Machine-learning estimates, not calculations

Crystal  Theory  Remark  W_sep [J m-2]
I-43d Y₂C₃(100)/Fd-3m HfW₂(100) interface  surrogate r2SCAN+rVV10  -  3.5
Fd-3m NdMg₂(111)/P6₃/mmc Hf₂S(0001) interface  surrogate r2SCAN+rVV10  -  2.6
P4/mmm CoPt(101)/Cmcm ZrSi₂(021) interface  surrogate r2SCAN+rVV10  -  3.6
Pm-3m FeNi3(111) on P-3m1 Ge2Sb2Te5(0001)  surrogate r2SCAN+rVV10  this method failed a lab check: work of separation  1.5